crystal; space group; theory; remark; result
Pm-3m TmMg(111) on R-3c InF3(10-14); -; ML-r²SCAN+rVV10 with HSE06 band edges; "this method failed a lab check; 4f levels left out"; electron barrier height -0.12 eV
InNa3F6; #173; ML-r²SCAN+U and HSE06; -; static dielectric constant κ 5.59
V3BaO8; #8; ML-HSE06; -; estimated band gap 2.04 eV
I-42d AgGaTe2 (110)/F-43m ZnSe (110) heterointerface; -; ML-r²SCAN+rVV10 with HSE06 band edges; -; hole barrier from AgGaTe2 into ZnSe 0.86 eV
ZnMo24W7; #225; ML-r²SCAN; -; estimated band gap 0.00 eV
Cu2CrTh2Ce5PO20; #14; ML-r²SCAN+U; -; effective mass of a hole (m*h) 11.2 m₀
amorphous Ti68Hf32 oxide; -; ML-r²SCAN with HSE06's shift; "a learned potential made the glass; this method failed a lab check"; estimated optical band gap (Tauc) 4.11 eV
PtAgGaCl6; #149; ML-r²SCAN+rVV10; -; estimated band gap 1.60 eV